Estimated by a model fitted to DFT

When the Al_{Hf}–O_{i} complex in baddeleyite-type HfO2 is calculated with ML-HSE06, the binding energy (positive if they attract) (Al_Hf(0) + O_i(+2) → Al_Hf–O_i(+2)) is 1.24 eV.